Approximate values from a learned model for possibly hypothetical materials.

| formula | symmetry | case | functional | formation energy E_f [eV] |
|---|---|---|---|---|
| TmPd₂Sb₂ (thulium palladium antimonide) | I4/mmm, #139 | neutral Sb vacancy defect, under antimony-rich conditions | ML-r²SCAN | 0.8 |